Surrogate-model predictions for real and hypothetical materials

At the ML-r²SCAN level, a crystalline Mo<sub>3</sub>TaC<sub>4</sub> electrode on a-Al<sub>2</sub>O<sub>3</sub>, with 4.5 interfacial O atoms per nm² (remark: a learned potential made the glass; this method failed a lab check) shows an effective work function of 4.39 eV. At the ML-r²SCAN level, Pd<sub>6</sub>Cu<sub>2</sub>B in Fm-3m shows a predicted band gap of 0.00 eV.